Surrogate-model predictions

Formula; Functional; Remark; Work of separation [J/m²]
YB₄(100)/InBi(001); ML-r2SCAN+rVV10; -; 1.37
Ta(110) on SrO(001); ML-r2SCAN+rVV10; this method failed a lab check: a work of adhesion's change between two substrates; 1.29
Mo₃Ge(100)/CdP₂(010); ML-r2SCAN+rVV10; this method failed a lab check: work of separation; 1.84
Ni₂In₃(0001)/CrB(010); ML-r2SCAN+rVV10; -; 2.89